Throughout this document, values are a machine-learned model's estimates of what the named functional would produce, not calculations or measurements. Some random noise has been added.

For zircon, ZrSiO4 with Na on the Si sublattice sitting right next to an extra Pd atom between lattice sites, ML-estimated HSE06 gives the neutral-pair binding energy (positive when the pair is more stable than its separate neutral parts) as about 6.84 eV.
The ML-estimated HSE06 pair binding energy (energy of the isolated neutral defects minus that of the neutral pair) for monolayer MoTe2 containing the Au-on-Te substitution and one Cr atom adsorbed on the sheet as nearest neighbours is 1.34 eV.
If ML-estimated HSE06 is used for the 1NN complex of substitutional P on the Hf site with an interstitial B atom in HfZrO4, the resulting binding energy (drop in energy from two distant neutral defects to one neutral pair) is about 3.1 eV.
In the ML-estimated HSE06 description of crystalline InGaZnO4, with Ga and Zn ordered in rows containing La on the Ga sublattice and the Sb-on-Zn substitution as nearest neighbours, the pair dissociation energy (energy needed to split the neutral pair into isolated neutral defects) is about 0.8 eV.
Going by ML-estimated HSE06, the defect-pair binding energy (all species neutral, positive for attraction) for the nearest-neighbour pair of Bi substituting for O and F at a site normally held by O in monoclinic ZrO2 should be 2.27 eV.
What does ML-estimated HSE06 give for the association energy (energy released on pairing, with all species neutral) of β-Si3N4 with Se on the N sublattice sitting right next to P substituting for N? 1.46 eV.
For a system consisting of the nearest-neighbour pair of a single Se atom replacing O and the C interstitial in fluorite CeO2, the ML-estimated HSE06 complex binding energy (sum of the two neutral formation energies minus that of the neutral pair) is 0.4 eV.
According to ML-estimated HSE06, the neutral-pair binding energy (positive when the pair is more stable than its separate neutral parts) for vanadium at an interstitial site immediately neighbouring Cr occupying one Ga site in zinc-blende GaSb equals 2.24 eV.
The predicted defect binding energy (pair and separate parts all uncharged, positive means bound) for P substituting for Se next to Ta occupying one Zn site in zinc-blende ZnSe, using ML-estimated HSE06, is 3.3 eV.
Evaluating the neutral-state binding energy for the Si vacancy in 4H-SiC after capturing the Cr_i defect with ML-estimated HSE06 gives 9.1 eV.
